Surrogate-model predictions

Compound; Theory; Remark; Work of separation [J/m²]
I4/mmm MoSi2(101) on P-3m1 MgAl2C2(0001); ML-r2SCAN+rVV10; this method failed a lab check: work of separation; 2
cubic PbTiO3(100) covered by YZn(100); ML-r2SCAN+rVV10; this method failed a lab check: work of separation; 2.99
Cs2PtCl6(111) covered by Li2CeN2(0001); ML-r2SCAN+rVV10; -; 0.74
Pm-3m YZn(100) on P4132 Ta3Al2C(100); ML-r2SCAN+rVV10; -; 3.58
Ru(10-10) covered by ZrSi2(010); ML-r2SCAN+rVV10; -; 5.34
Ru(0001)/SrVO3(110); ML-r2SCAN+rVV10; this method has passed no lab check, and failed one on pairs that react; 1.57
SrPd5(10-10) covered by TmTl(111); ML-r2SCAN+rVV10; -; 3.75
BP(110) covered by TaRuSb(110); ML-r2SCAN+rVV10; -; 2.75
CrO2(100) covered by AlB2(10-12); ML-r2SCAN+rVV10; -; 3.23
Fm-3m HfN(100) on Pm-3m Sc3InN(100); ML-r2SCAN+rVV10; -; 3.74
Fm-3m NdSb(100) on P213 CoSi(111); ML-r2SCAN+rVV10; -; 2.37
ScF3(100) covered by PtGe2(110); ML-r2SCAN+rVV10; this method failed a lab check: work of separation; 0.38
Rh(100) covered by ScGe2(010); ML-r2SCAN+rVV10; -; 4.98
BaB2Se6(001) covered by Nb5Se4(100); ML-r2SCAN+rVV10; this method failed a lab check: work of separation; 0.19
Nb21S8(100) covered by hexagonal Co(0001); ML-r2SCAN+rVV10; -; 3.64
P4/mmm CuAu(101) on Fm-3m HoTe(100); ML-r2SCAN+rVV10; -; 1.71